Surrogate-model predictions

We ran ML-r2SCAN+rVV10 on a film of YB12 (110) on PtIn2 (110) and found that its W_sep is 2.26 J m⁻².

When Cr(110) on CaWO4(001) (scheelite structure) is calculated with ML-r2SCAN+rVV10 (remark: this method failed a lab check: a work of adhesion's change between two substrates), the W_sep is 1.73 J m⁻².

We ran ML-r2SCAN+rVV10 on a film of Pt3Ge (211) on LaRh2 (111) and found that its W_sep is 3.42 J m⁻².

When a film of Nb5Te4 (110) on cubic ZnS (110) is calculated with ML-r2SCAN+rVV10 (remark: this method failed a lab check: work of separation), the W_sep is 0.42 J m⁻².

When Ir (001) on LaOCl (001) is calculated with ML-r2SCAN+rVV10 (remark: this method failed a lab check: a work of adhesion's change between two substrates), the W_sep is 0.81 J m⁻².

When Pm-3m ScPt(110) on F-43m ZnSe(110) is calculated with ML-r2SCAN+rVV10 (remark: this method failed a lab check: work of separation), the W_sep is 1.4 J m⁻².

We ran ML-r2SCAN+rVV10 on a film of Pd2Si (10-10) on TaSe3 (001) and found that its W_sep is 1.15 J m⁻².

We ran ML-r2SCAN+rVV10 on a film of Ti2AlC (0001) on CuBSe2 (101) (remark: this method failed a lab check: work of separation) and found that its W_sep is 2.97 J m⁻².

When Fm-3m Al(110) on P6/mmm CoSn(10-10) is calculated with ML-r2SCAN+rVV10, the W_sep is 2.61 J m⁻².

We ran ML-r2SCAN+rVV10 on a film of MnF2 (101) on RbAgO (101) and found that its W_sep is 0.45 J m⁻².

We ran ML-r2SCAN+rVV10 on Be (0001) on SrVO3 (110) (remark: this method has passed no lab check, and failed one on pairs that react) and found that its W_sep is 1.78 J m⁻².

We ran ML-r2SCAN+rVV10 on Pbcn FeAl3Si2(100) on R-3m RbSmS2(10-14) (remark: this method failed a lab check: work of separation) and found that its W_sep is 0.79 J m⁻².

We ran ML-r2SCAN+rVV10 on a film of VN (100) on PdAs2 (110) and found that its W_sep is 1.21 J m⁻².

We ran ML-r2SCAN+rVV10 on R-3c Ga2O3(0001) on P63/mmc MoS2(0001) and found that its W_sep is 0.46 J m⁻².

When a film of hexagonal NbN (10-12) on Ir3Si4 (100) is calculated with ML-r2SCAN+rVV10, the W_sep is 4.21 J m⁻².

We ran ML-r2SCAN+rVV10 on a film of NiTe2 (0001) on MoN (10-11) and found that its W_sep is 1.6 J m⁻².

When Au (001) on LiTaO3 (11−20) is calculated with ML-r2SCAN+rVV10 (remark: this method failed a lab check: a work of adhesion's change between two substrates), the W_sep is 0.72 J m⁻².

When a film of SrNbO3 (101) on SrO (100) is calculated with ML-r2SCAN+rVV10 (remark: this method failed a lab check: work of separation), the W_sep is 1.44 J m⁻².

We ran ML-r2SCAN+rVV10 on P4/mmm MnGa(001) on Pnma Cr3C(001) and found that its W_sep is 5.01 J m⁻².

When a film of Hf (0001) on AgAlTe2 (103) is calculated with ML-r2SCAN+rVV10 (remark: this method failed a lab check: work of separation), the W_sep is 2.26 J m⁻².

When a film of Ti3Se4 (10-10) on YNi2 (110) is calculated with ML-r2SCAN+rVV10, the W_sep is 2.11 J m⁻².

We ran ML-r2SCAN+rVV10 on Mg (0001) on Mo5Si3 (101) (remark: this method has passed no lab check, and failed one on pairs that react) and found that its W_sep is 2.35 J m⁻².

When Pm-3m LaB6(111) on Fm-3m YH2(111) is calculated with ML-r2SCAN+rVV10, the W_sep is 1.51 J m⁻².

We ran ML-r2SCAN+rVV10 on a film of LaH2 (111) on SrTl (111) and found that its W_sep is 1.14 J m⁻².